Estimates for ideal, clean interfaces

At the estimated r2SCAN+rVV10 level, rock salt-structured VN(001) with a Ti(0001) overlayer (remark: this method has passed no lab check, and failed one on pairs that react) shows an interfacial work of separation of 3.9 J m-2.
According to estimated r2SCAN+rVV10, an orthorhombic BaSiO3(001)/rhombohedral NaTmS2(10-14) stack has an interfacial work of separation of 0.7 J m-2.
According to estimated r2SCAN+rVV10, a cubic LiGa(110)/cubic V3Sb(110) stack has an interfacial work of separation of 3.3 J m-2.
According to estimated r2SCAN+rVV10, an orthorhombic PtGe(101)/orthorhombic Nb2B3(010) stack has an interfacial work of separation of 3.8 J m-2.
At the estimated r2SCAN+rVV10 level, I4/m Nb5Te4(110) on I4/mmm In(101) shows an interfacial work of separation of 0.7 J m-2.
At the estimated r2SCAN+rVV10 level, a monoclinic MoO2(10-1)/orthorhombic TaNi3(100) stack shows an interfacial work of separation of 2.5 J m-2.
At the estimated r2SCAN+rVV10 level, a tetragonal RbAlF4(100)/trigonal CaI2(0001) stack shows an interfacial work of separation of 0.2 J m-2.
According to estimated r2SCAN+rVV10, P42/mnm MgF2(101) on R-3c LaAlO3(0001) has an interfacial work of separation of 1.4 J m-2.
At the estimated r2SCAN+rVV10 level, MnP-structured PtSi(011) with an Al3Sc(111) overlayer (remark: this method has passed no lab check, and failed one on pairs that react) shows an interfacial work of separation of 2.5 J m-2.
According to estimated r2SCAN+rVV10, P63/mmc Zr(0001) on P21/m HfSe3(101) (remark: this method failed a lab check: work of separation) has an interfacial work of separation of 3.3 J m-2.
At the estimated r2SCAN+rVV10 level, a cubic Na(110)/cubic ZrMo2(100) stack shows an interfacial work of separation of 1.3 J m-2.
According to estimated r2SCAN+rVV10, R-3m RbHoS2(10-11) on I4/mmm Rb2HgO2(101) has an interfacial work of separation of 0.7 J m-2.
According to estimated r2SCAN+rVV10, a cubic Ge(110)/cubic SrN2O6(110) stack has an interfacial work of separation of 0.4 J m-2.
According to estimated r2SCAN+rVV10, an orthorhombic Ta5B6(010)/orthorhombic AgCu2PS4(110) stack (remark: this method failed a lab check: work of separation) has an interfacial work of separation of 1.5 J m-2.
According to estimated r2SCAN+rVV10, a cubic ScPd3(110)/tetragonal Zr5Te4(110) stack has an interfacial work of separation of 2.2 J m-2.
At the estimated r2SCAN+rVV10 level, cubic perovskite-structured KTaO3(110) with an AgMg(110) overlayer (remark: this method failed a lab check: a work of adhesion's change between two substrates) shows an interfacial work of separation of 1.1 J m-2.